Machine-learning estimates, not calculations

BaO(100) (Fm-3m) with a Fe4N(100) (Pm-3m) overlayer / ML-estimated r2SCAN+rVV10 (remark: this method failed a lab check: work of separation) / separation work 1.7 J/m²
Sb2Se3(100) (Pnma) with a NbN(10-12) (P-6m2) overlayer / ML-estimated r2SCAN+rVV10 (remark: this method failed a lab check: work of separation) / separation work 2.8 J/m²
Fm-3m LaSb(100) on I4/mcm Ta2B(101) / ML-estimated r2SCAN+rVV10 / separation work 2.3 J/m²
YSF(0001) (P6_3/mmc) with a SrTl(100) (Pm-3m) overlayer / ML-estimated r2SCAN+rVV10 (remark: this method failed a lab check: work of separation) / separation work 1.2 J/m²
GaSe(0001) (P6_3/mmc) with a W(110) (Im-3m) overlayer / ML-estimated r2SCAN+rVV10 (remark: this method failed a lab check: work of separation) / separation work 0.9 J/m²
HfO2(011) (Pbca) with a Ca2SiO4(010) (Pnma) overlayer / ML-estimated r2SCAN+rVV10 / separation work 2.4 J/m²
I4/mmm NbGa3(001) on P4/nmm InBi(001) / ML-estimated r2SCAN+rVV10 / separation work 1.3 J/m²
Pm-3m AuZn(110) on Pnma TiB(001) / ML-estimated r2SCAN+rVV10 / separation work 3.1 J/m²
Ti(0001) on rock salt-structured TaC(110) / ML-estimated r2SCAN+rVV10 (remark: this method has passed no lab check, and failed one on pairs that react) / ideal work of separation (W_sep) 5.8 J/m²
Ca2Nb2O7(110) (Fd-3m) with a SnSe(100) (Pnma) overlayer / ML-estimated r2SCAN+rVV10 / separation work 0.3 J/m²
NiTe2(0001) (P-3m1) with a Ti3O(0001) (P-31c) overlayer / ML-estimated r2SCAN+rVV10 / separation work 2.8 J/m²
P63/mmc Re(0001) on Pnma YScO3(110) / ML-estimated r2SCAN+rVV10 (remark: this method failed a lab check: work of separation) / separation work 1.6 J/m²
LiPd(10-10) (P-6m2) with a WSi2(001) (I4/mmm) overlayer / ML-estimated r2SCAN+rVV10 / separation work 3.7 J/m²
Cu2SnS3(010) (Cc) with a LiF(100) (Fm-3m) overlayer / ML-estimated r2SCAN+rVV10 / separation work 0.3 J/m²
I4/m Ta4N5(001) on Pm-3m MgPd(100) / ML-estimated r2SCAN+rVV10 / separation work 2.5 J/m²
Yb(111) (Fm-3m) with a W(110) (Im-3m) overlayer / ML-estimated r2SCAN+rVV10 / separation work 2.9 J/m²
I41md NbP(001) on Pnnm Ti2Se(010) / ML-estimated r2SCAN+rVV10 / separation work 3.8 J/m²
NbIr(110) (P4/mmm) with a SrPd5(0001) (P6/mmm) overlayer / ML-estimated r2SCAN+rVV10 / separation work 5 J/m²
FeP2(010) (Pnnm) with a ZnSiN2(010) (Pna2_1) overlayer / ML-estimated r2SCAN+rVV10 / separation work 2.4 J/m²
Pm-3m LaPd3(111) on Pm-3m CsAu(110) / ML-estimated r2SCAN+rVV10 (remark: this method failed a lab check: work of separation) / separation work 1.1 J/m²
NbSb2(001) (C2/m) with a Mo2C(111) (Pbcn) overlayer / ML-estimated r2SCAN+rVV10 / separation work 3.7 J/m²
P-3m1 SrZn2P2(0001) on Fm-3m SrS(100) / ML-estimated r2SCAN+rVV10 / separation work 0.6 J/m²
HfTe3(001) (P2_1/m) with a TiRu(111) (Pm-3m) overlayer / ML-estimated r2SCAN+rVV10 / separation work 2.4 J/m²
PbI2(0001) (P6_3mc) [4H polytype] with a Bi4Te3(10-14) (R-3m) overlayer / ML-estimated r2SCAN+rVV10 / separation work 0.2 J/m²
Ni3P(110) (I-4) with a TaMoN(001) (P4/nmm) overlayer / ML-estimated r2SCAN+rVV10 / separation work 2.2 J/m²
Fm-3m La(111) on R-3c Al6Ge5(11-20) / ML-estimated r2SCAN+rVV10 (remark: this method failed a lab check: work of separation) / separation work 2.6 J/m²
Pm-3m Cu3Au(100) on P63/mmc Ti2InN(0001) / ML-estimated r2SCAN+rVV10 / separation work 4.6 J/m²
LiTl(110) (Pm-3m) with a WB(001) (I4_1/amd) overlayer / ML-estimated r2SCAN+rVV10 / separation work 2 J/m²
LaOCl(001) (P4/nmm) with a LaCu2(10-11) (P6/mmm) overlayer / ML-estimated r2SCAN+rVV10 (remark: this method failed a lab check: work of separation) / separation work 0.5 J/m²
TiGe2(001) (Fddd) with a Ta5B6(010) (Cmmm) overlayer / ML-estimated r2SCAN+rVV10 / separation work 3.6 J/m²
SrZn2As2(10-11) (P-3m1) with a CoSn2(100) (I4/mcm) overlayer / ML-estimated r2SCAN+rVV10 (remark: this method failed a lab check: work of separation) / separation work 0.8 J/m²
MgGeP2(001) (I-42d) with a Ba2CaWO6(110) (I4/m) overlayer / ML-estimated r2SCAN+rVV10 / separation work 1.4 J/m²